Values estimated by a neural network (not first-principles results)

ML-r²SCAN with hybrid band edges gives amorphous Al0.8Be0.2O1.5 on GaAs (remark: a learned potential made the glass; this method failed a lab check) an electron tunneling barrier of 2.45 eV.
ML-r²SCAN with hybrid band edges predicts that an a-Hf0.7La0.3O1.85/4H-SiC stack (remark: a learned potential made the glass; this method failed a lab check) has an electron tunneling barrier of 0.68 eV.
ML-r²SCAN with hybrid band edges predicts that amorphous Al2Sr2O5 on Ge (remark: a learned potential made the glass; this method failed a lab check) has an electron tunneling barrier of 2.59 eV.
ML-r²SCAN with hybrid band edges gives an a-Nb0.9Si0.1O2.45/GaN stack (remark: a learned potential made the glass; this method failed a lab check) an electron tunneling barrier of 0.82 eV.
ML-r²SCAN with hybrid band edges gives an a-Si0.7Y0.3O1.85/1L-MoSe2 stack (remark: a learned potential made the glass; this method failed a lab check) an electron tunneling barrier of 2.37 eV.
ML-r²SCAN with hybrid band edges predicts that amorphous Ga0.6Si0.4O1.7 on GaN (remark: a learned potential made the glass; this method failed a lab check) has an electron tunneling barrier of 1.66 eV.
ML-r²SCAN with hybrid band edges gives an a-Be0.6Ca0.4O/GaN stack (remark: a learned potential made the glass; this method failed a lab check) an electron tunneling barrier of 1.92 eV.
ML-r²SCAN with hybrid band edges gives an a-Zr0.9Si0.1Te2/GaN stack (remark: a learned potential made the glass; this method failed a lab check) an electron tunneling barrier of 0.91 eV.
ML-r²SCAN with hybrid band edges gives amorphous Lu0.6B0.4O1.5 on InGaAs2 (remark: a learned potential made the glass; this method failed a lab check) an electron tunneling barrier of 3.41 eV.
ML-r²SCAN with hybrid band edges gives an a-Ti0.8Y0.2O1.9/1L-MoSe2 stack (remark: a learned potential made the glass; this method failed a lab check) an electron tunneling barrier of 0.48 eV.
ML-r²SCAN with hybrid band edges gives an a-Hf0.9Ti0.1O2/GaN stack (remark: a learned potential made the glass; this method failed a lab check) an electron tunneling barrier of 1.55 eV.
ML-r²SCAN with hybrid band edges predicts that an a-Y0.9Zr0.1O1.55/GaN stack (remark: a learned potential made the glass; this method failed a lab check) has an electron tunneling barrier of 1.41 eV.
ML-r²SCAN with hybrid band edges gives amorphous Y1O1.09N0.27 on InP (remark: a learned potential made the glass; this method failed a lab check) an electron tunneling barrier of 1.86 eV.
ML-r²SCAN with hybrid band edges predicts that an a-Al0.5Sr0.5O1.71Br0.19/4H-SiC stack (remark: a learned potential made the glass; this method failed a lab check) has an electron tunneling barrier of 0.75 eV.
ML-r²SCAN with hybrid band edges predicts that amorphous Zr0.6Si0.4O1.71N0.19 on GaN (remark: a learned potential made the glass; this method failed a lab check) has an electron tunneling barrier of 1.96 eV.
ML-r²SCAN with hybrid band edges predicts that an a-GeO1.71N0.19/1L-MoSe2 stack (remark: a learned potential made the glass; this method failed a lab check) has an electron tunneling barrier of 0.12 eV.
ML-r²SCAN with hybrid band edges gives an a-In0.6Si0.4O1.7/1L-WSe2 stack (remark: a learned potential made the glass; this method failed a lab check) an electron tunneling barrier of -0.73 eV.
ML-r²SCAN with hybrid band edges gives an a-SiZrO4/1L-WS2 stack (remark: a learned potential made the glass; this method failed a lab check) an electron tunneling barrier of 1.78 eV.
ML-r²SCAN with hybrid band edges predicts that an a-Zr0.9Ca0.1O1.9/GaN stack (remark: a learned potential made the glass; this method failed a lab check) has an electron tunneling barrier of 1.44 eV.
ML-r²SCAN with hybrid band edges gives an a-Sr0.8Ga0.2O1.1/GaN stack (remark: a learned potential made the glass; this method failed a lab check) an electron tunneling barrier of 1.20 eV.
ML-r²SCAN with hybrid band edges predicts that an a-HfO2/InSb stack (remark: a learned potential made the glass; this method failed a lab check) has an electron tunneling barrier of 3.24 eV.
ML-r²SCAN with hybrid band edges gives an a-Ca2Nb2O7/4H-SiC stack (remark: a learned potential made the glass; this method failed a lab check) an electron tunneling barrier of -0.25 eV.
ML-r²SCAN with hybrid band edges gives an a-Hf0.9Si0.1O2/GaN stack (remark: a learned potential made the glass; this method failed a lab check) an electron tunneling barrier of 2.10 eV.
ML-r²SCAN with hybrid band edges gives an a-Hf0.9Nd0.1O1.95/GaSb stack (remark: a learned potential made the glass; this method failed a lab check; 4f levels left out) an electron tunneling barrier of 2.32 eV.
ML-r²SCAN with hybrid band edges predicts that an a-Ge0.6Al0.4O1.2/1L-MoS2 stack (remark: a learned potential made the glass; this method failed a lab check) has an electron tunneling barrier of 1.31 eV.
ML-r²SCAN with hybrid band edges predicts that amorphous SrS on InP (remark: a learned potential made the glass; this method failed a lab check) has an electron tunneling barrier of 1.70 eV.
ML-r²SCAN with hybrid band edges gives an a-Ti0.7Sn0.3O1.71N0.19/Ge stack (remark: a learned potential made the glass; this method failed a lab check) an electron tunneling barrier of 0.95 eV.
ML-r²SCAN with hybrid band edges gives amorphous La0.9Sr0.1O1.45 on Si (remark: a learned potential made the glass; this method failed a lab check) an electron tunneling barrier of 1.65 eV.
ML-r²SCAN with hybrid band edges gives an a-Hf0.8Y0.2O1.9/GaN stack (remark: a learned potential made the glass; this method failed a lab check) an electron tunneling barrier of 1.81 eV.
ML-r²SCAN with hybrid band edges gives an a-In0.6Ta0.4O1.9/GaN stack (remark: a learned potential made the glass; this method failed a lab check) an electron tunneling barrier of -0.13 eV.
ML-r²SCAN with hybrid band edges gives an a-Nb0.7Si0.3O2.35/4H-SiC stack (remark: a learned potential made the glass; this method failed a lab check) an electron tunneling barrier of 0.10 eV.
ML-r²SCAN with hybrid band edges predicts that an a-Nb0.6Ta0.4O2.5/GaN stack (remark: a learned potential made the glass; this method failed a lab check) has an electron tunneling barrier of 0.85 eV.